ML-r²SCAN gives glassy Ni0.76Al0.13Sr0.11 (remark: a learned potential made the glass) a density of 6.91 g/cm³.
ML-r2SCAN+rVV10 predicts that Bi0.69Zn0.2Pb0.07La0.04O1.36 glass (remark: a learned potential made the glass) has a density of 7.92 g/cm³.
ML-r²SCAN predicts that glassy Co0.62P0.32B0.06 (remark: a learned potential made the glass) has a density of 7.26 g/cm³.
ML-r2SCAN+rVV10 predicts that Sn0.74Ga0.17Ge0.09O1.92 glass (remark: a learned potential made the glass) has a density of 6.24 g/cm³.
ML-r²SCAN gives Zr0.41B0.33P0.26 glass (remark: a learned potential made the glass) a density of 5.40 g/cm³.
ML-r2SCAN+rVV10 gives Sn0.73In0.19Al0.08O1.86 glass (remark: a learned potential made the glass) a density of 6.46 g/cm³.
ML-r2SCAN+rVV10 gives Si0.52Na0.37Al0.11O1.39 glass (remark: a learned potential made the glass) a density of 2.38 g/cm³.
ML-r2SCAN+rVV10 gives Se0.58S0.17Ge0.13In0.12 glass (remark: a learned potential made the glass) a density of 4.27 g/cm³.
ML-r2SCAN+rVV10 gives In0.58La0.22Sn0.2O1.6 glass (remark: a learned potential made the glass) a density of 6.63 g/cm³.
ML-r2SCAN+rVV10 predicts that In0.68Sn0.22Si0.07W0.03O1.69 glass (remark: a learned potential made the glass) has a density of 6.55 g/cm³.
ML-r2SCAN+rVV10 gives zirconium hafnium oxynitride glass (Hf/(Zr+Hf) = 0.42, N/(N+O) = 0.15) (remark: a learned potential made the glass) a density of 7.30 g/cm³.
ML-r2SCAN+rVV10 gives Ti0.37In0.25Al0.21Sn0.17O1.77 glass (remark: a learned potential made the glass) a density of 5.10 g/cm³.